Estimates, from a fitted model

The ML-estimated band gap of PbS0.83Se0.17 is on the order of 0.50 eV.
Eu₂GaSi₂N? ML-estimated Knoop hardness is 16.8 GPa.
The ML-estimated highest phonon frequency of Gd₁.₉₅Eu₀.₀₅SO₂ is usually quoted as 520 cm⁻¹.
Example 2.3. NaLiSmNbO5 has an ML-estimated E_g of 4.58 eV.
Figure 3. Structure of Ce₃Zn₁₁ intermetallic (Immm), whose ML-estimated formation enthalpy is -0.35 eV per atom.
Datasheet — Cu0.05PdTe0.8S1.2
ML-estimated room-temperature resistivity ........ 532 μΩ cm
ScPd0.75Cu0.25Sb    ML-estimated band gap    0.38 electronvolts
The room-temperature ML-estimated static dielectric constant for NdFeSe3 is approximately 21.
ML-estimated bandgap (In₄Se₂.₈₅Te₀.₁₅As): 0.22 electron volts
Bear in mind that Sr₂NiSi₂O₇ has an ML-estimated low-frequency dielectric constant of 11.6.
ML-estimated volume per atom [CsGd0.98Y0.02Cl4] = 31.6 Å^3
The ML-estimated characteristic Debye temperature of H₄Pd₂O is generally given as 289 K.